single-layer HfS2 in contact with Rh (100)
functional: ML-r²SCAN+rVV10
unrelaxed W_sep: 2.02 J/m²

amorphous Ge0.3In0.28Zn0.24Ta0.18O1.71
functional: ML-r²SCAN+rVV10
remark: a learned potential made the glass
ΔE_form: -2.02 eV per atom

GaP0.5As0.5/ZnTe0.625Se0.375 heterostructure, (001) orientation, at the in-plane lattice constant of GaP
functional: ML-HSE06 + spin-orbit coupling
remark: this method failed a lab check
conduction-band offset (ZnSe0.375Te0.625 minus GaAs0.5P0.5): -0.13 eV

CuMo2F8 (P2/m, monoclinic), (001) slab, from the bulk band edges
functional: ML-HSE06
ionization potential (IP): 7.31 eV

CuGaTiTe3 (P2_1/m, monoclinic)
functional: ML-r²SCAN+rVV10
estimated E_gap: 0.00 eV

CsCuO (100)/CuInSe2 (101) heterointerface
functional: ML-r²SCAN+rVV10 with HSE06 band edges
valence-band offset (CsCuO minus CuInSe2): 0.16 eV

monolayer α-In2Se3 (octahedral In down) on RhTe2
functional: ML-r²SCAN+rVV10
unrelaxed W_sep: 0.33 J/m²

bilayer NaInI4O12
functional: ML-r²SCAN+rVV10
remark: this method failed a lab check
energy per unit area required to separate the layers: 0.756 J/m²